Surrogate-model predictions

The nearest-neighbour pair of C on the N sublattice and one Ga atom in place of a host N atom in wurtzite AlN (P63mc) was studied in estimated HSE06 (remark: shallow levels aren't counted), where its transition level below conduction band (0/-1) equals 2.53 eV.
Within surrogate HSE06, a complex of As on the O site and Ba on the Ge site in α-quartz GeO2 is found to have a binding energy when E_F lies at the host's own trapped hole's level of 4.15 eV.
Within ML-HSE06, the nearest-neighbour configuration of the Sn-on-Si substitution and Fe on the Si sublattice in beta-Si3N4 (P63/m) (remark: shallow levels aren't counted) is found to have a +1/0 level, VBM-referenced of 0.28 eV.
Within ML-HSE06, interstitial Co and Au on the Si sublattice side by side in silicon is found to have a binding energy (positive if they attract) (Au_Si(-1) + Co_i(0) → Au_Si–Co_i(-1)) of 1.36 eV.
Within ML-estimated HSE06, the N_O-Na_Hf complex in polar orthorhombic HfO2 (remark: shallow levels aren't counted) is found to have a position of the +4/+2 level above the VBM of 1.25 eV.
Within estimated HSE06, Ta_Al with a neighbouring V_Al with charge -1 in θ-Al2O3 is found to have a migration energy of 2.78 eV.
Within estimated HSE06, a single Cu interstitial in the first coordination shell of the O_C substitutional defect in 4H-SiC is found to have a binding energy (positive if they attract) (Fermi level at mid-gap) of 0.41 eV.
Within ML-estimated HSE06, a complex of Nb at a site normally held by Ga and a single C atom replacing O at nearest-neighbour separation in β-Ga2O3 is found to have a binding energy evaluated at mid-gap of -0.53 eV.
One Cr atom in an interstitial position next to an interstitial C atom in diamond was studied in surrogate HSE06, where its Fermi-level-dependent binding energy at mid-gap equals 4.44 eV.
A complex of substitutional F on the O sublattice and interstitial Cu in α-quartz SiO2 was studied in surrogate HSE06, where its binding energy (positive if they attract) (F_O(-1) + Cu_i(-1) → F_O–Cu_i(-2)) equals 0.07 eV.
Within ML-r2SCAN, Nb on interstitial sites with charge +2 in zinc-blende InP is found to have a long-range migration barrier of 1.52 eV.
One La atom in place of a host B atom and the Ca_B substitutional defect side by side in cubic BN was studied in estimated HSE06, where its binding energy (attraction positive) for Ca_B(+1) + La_B(+1) → Ca_B–La_B(+2) equals 1.47 eV.